Task: estimate the ML-DFT-r2SCAN result for rhombohedral Ba₆SrO₇ (R3̄).
Answer: K_0 75 GPa

Task: estimate the ML model of the study of a defect (r2SCAN+rVV10, against HSE06's band edges) result for a Beᵢ center in tetragonal Cd₄Te₂SeS (I4̄2m) (remark: further charges may be stable).
Answer: defect formation energy (DFE) with E_F at the center of the band gap, under defect-favoring growth conditions 1.3 eV